- Ba2CaO3 (P-3m1), interstitial H: an ML model of the study of a defect (r2SCAN, against HSE06's band edges, with one trapped carrier's self-interaction removed) (remark: further charges may be stable) defect formation energy (DFE) with EF at the center of the band gap, under defect-favoring growth conditions 0.26 eV
- NASICON-type SrZr4(PO4)6, N(O), in the growth that favours it most: ML-r2SCAN with HSE06 band edges (remark: further charges may be stable) midgap formation energy 1.98 eV
- In6Ag4Ge5Te5S4 (C2/m), interstitial H, in the growth that favours it most: ML-r2SCAN+rVV10 with HSE06 band edges (remark: further charges may be stable) midgap formation energy 1.28 eV
- ZnS2 (#15), Mg(i), in the growth that favours it most: ML-r2SCAN+rVV10 with HSE06 band edges (remark: further charges may be stable) midgap formation energy 2.58 eV
- Cu2HgSiTe3S (Cm), N on S's site, in the growth that favours it most: ML-r2SCAN+rVV10 with HSE06 band edges (remark: further charges may be stable) midgap formation energy 2.81 eV
- ordered AuAlSe1.5S0.5 (#5), S(Se), in the growth that favours it most: ML-r2SCAN with HSE06 band edges (remark: further charges may be stable) midgap formation energy 0.03 eV
- Ba8Al10O5(BO3)12 (#2), N(O), in the growth that favours it most: ML-r2SCAN with HSE06 band edges (remark: further charges may be stable) midgap formation energy 2.23 eV
- KAm2NbO6 (#12), K(Nb), in the growth that favours it most: ML-r2SCAN with HSE06 band edges (remark: further charges may be stable) midgap formation energy 1.99 eV
- Sc2Se3 (Fddd), N on Se's site, in the growth that favours it most: ML-r2SCAN with HSE06 band edges (remark: further charges may be stable) midgap formation energy 1.40 eV
- In3AlO6 (Ia-3), interstitial H: an ML model of the study of a defect (r2SCAN, against HSE06's band edges) (remark: further charges may be stable) defect formation energy (DFE) with EF at the center of the band gap, under defect-favoring growth conditions -0.08 eV
- AgBi2S3Cl (#11), S(i), in the growth that favours it most: ML-r2SCAN+rVV10 with HSE06 band edges (remark: further charges may be stable) midgap formation energy 1.23 eV
- CdBeTe2 (#122), V(Te), in the growth that favours it most: ML-r2SCAN+rVV10 with HSE06 band edges (remark: further charges may be stable) midgap formation energy 1.98 eV
- ZnIn2O4 (Fd-3m), Al on Zn's site, in the growth that favours it most: ML-r2SCAN with HSE06 band edges (remark: further charges may be stable) midgap formation energy -0.95 eV
- ordered Mg0.75Cd0.25Te (#215), N(Te), in the growth that favours it most: ML-r2SCAN+rVV10 with HSE06 band edges (remark: further charges may be stable) midgap formation energy 1.78 eV
- Bi2Te2S (#166), Pb(Bi), in the growth that favours it most: ML-r2SCAN+rVV10 with HSE06 band edges (remark: further charges may be stable) midgap formation energy 0.24 eV
- ordered Hf0.5Ti0.5O2 (#88), Dy(Hf), in the growth that favours it most: ML-r2SCAN with HSE06 band edges (remark: further charges may be stable) midgap formation energy 0.03 eV
- ordered In0.5Al0.5P (#115), H(i): an ML model of the study of a defect (r2SCAN, against HSE06's band edges) (remark: further charges may be stable) defect formation energy (DFE) with EF at the center of the band gap, under defect-favoring growth conditions 1.95 eV
- MgSiP2 (#14), Fe(Mg): an ML model of the study of a defect (r2SCAN, against HSE06's band edges) (remark: further charges may be stable) defect formation energy (DFE) with EF at the center of the band gap, under defect-favoring growth conditions 1.29 eV
- TiO2 (#61), Nb(Ti), in the growth that favours it most: ML-r2SCAN with HSE06 band edges (remark: further charges may be stable) midgap formation energy -0.70 eV
- Li8PbO6 (#148), Al(i), in the growth that favours it most: ML-r2SCAN with HSE06 band edges (remark: further charges may be stable) midgap formation energy 3.24 eV
- 1:2 ordered perovskite Ba3MgTa2O9, F(O), in the growth that favours it most: ML-r2SCAN with HSE06 band edges (remark: further charges may be stable) midgap formation energy -1.03 eV
- Bi6Mn3TeO18 (#1), V(Mn), in the growth that favours it most: ML-r2SCAN with HSE06 band edges (remark: further charges may be stable) midgap formation energy 2.39 eV
- BaTiF6 (#166), Ta(Ti), in the growth that favours it most: ML-r2SCAN with HSE06 band edges (remark: further charges may be stable) midgap formation energy -1.93 eV
- CuScS2 (P3m1), Zr on Sc's site, in the growth that favours it most: ML-r2SCAN with HSE06 band edges (remark: further charges may be stable) midgap formation energy 0.42 eV
- Sr4P2O (#139), Na(i), in the growth that favours it most: ML-r2SCAN+rVV10 with HSE06 band edges (remark: further charges may be stable) midgap formation energy 0.33 eV
- MgBeTeS (#156), V(Mg), in the growth that favours it most: ML-r2SCAN with HSE06 band edges (remark: further charges may be stable) midgap formation energy 0.64 eV
- MgCdGe2As4 (I-4), interstitial H, in the growth that favours it most: ML-r2SCAN+rVV10 with HSE06 band edges (remark: further charges may be stable) midgap formation energy 1.49 eV
- MgRh2S4 (#227), C(i): an ML model of the study of a defect (r2SCAN+rVV10, against HSE06's band edges) (remark: further charges may be stable) defect formation energy (DFE) with EF at the center of the band gap, under defect-favoring growth conditions 4.27 eV
- Cd3Nb6O11 (#164), Nb(Cd), in the growth that favours it most: ML-r2SCAN with HSE06 band edges (remark: further charges may be stable) midgap formation energy 1.84 eV
- ZnBeS2 (I-42d), S on Zn's site, in the growth that favours it most: ML-r2SCAN with HSE06 band edges (remark: further charges may be stable) midgap formation energy 2.54 eV
- WS2 (#194), Sb(W), in the growth that favours it most: ML-r2SCAN+rVV10 with HSE06 band edges (remark: further charges may be stable) midgap formation energy 3.19 eV
- ordered CuGa0.5Al0.5InS (#5), V(In), in the growth that favours it most: ML-r2SCAN with HSE06 band edges (remark: further charges may be stable) midgap formation energy 1.48 eV